# ML estimates for real and hypothetical materials (not first-principles results)

1. V3Ta4Ni19Te2 (P-4m2, No. 115), (0 0 1)-oriented surface: ML-RPBE H adsorption energy (RPBE) -0.08 eV
2. K6Mo10O33 (P-1), (010) surface: ML-r²SCAN ionisation energy 6.63 eV
3. Zr3Re5Ru (R-3, No. 148), (01-12)-oriented surface: ML-r²SCAN surface energy σ 2.91 J m⁻²
4. Co4SbPtAu2S9 (P3m1): ML-r2SCANh predicted band gap 0.21 eV